Machine-learning estimates, not calculations

## ferroelectric orthorhombic HfO₂, Al-vacancy pair (AlHf–VHf)
ML-HSE06 results
remark: shallow levels aren't counted
acceptor ionization energy (0/-): 1.27 eV